Estimates for ideal, clean interfaces

cubic Nb(110) on a cubic Cu<sub>3</sub>VS<sub>4</sub>(110) substrate | ML-estimated r²SCAN+rVV10 (remark: this method failed a lab check: work of separation) | work of separation: 2.6 J/m²
trigonal AlPO<sub>4</sub>(0001) on a trigonal HfS<sub>2</sub>(0001) substrate | ML-estimated r²SCAN+rVV10 | work of separation: 0.2 J/m²
hexagonal NbB<sub>2</sub>(10-11) on a hexagonal GaN(10-10) substrate | ML-estimated r²SCAN+rVV10 (remark: this method failed a lab check: work of separation) | work of separation: 1.7 J/m²
tetragonal ZnAl<sub>2</sub>Se<sub>4</sub>(001) on a cubic MgAl<sub>2</sub>O<sub>4</sub>(100) substrate | ML-estimated r²SCAN+rVV10 | work of separation: 1.7 J/m²
CoAl(110)/TiO<sub>2</sub>(110) (rutile type) interface | ML-estimated r²SCAN+rVV10 (remark: this method failed a lab check: a work of adhesion's change between two substrates) | work of separation: 1.3 J/m²
Pnma Nb2C(100) on Pna21 MgSiN2(120) | ML-estimated r²SCAN+rVV10 (remark: this method failed a lab check: work of separation) | work of separation: 3.7 J/m²
P63/mmc Ti2AlC(0001) on Pm-3m Cu3Au(110) | ML-estimated r²SCAN+rVV10 | work of separation: 4 J/m²
cubic YPo(100) on a cubic ScNi<sub>2</sub>(100) substrate | ML-estimated r²SCAN+rVV10 | work of separation: 1.8 J/m²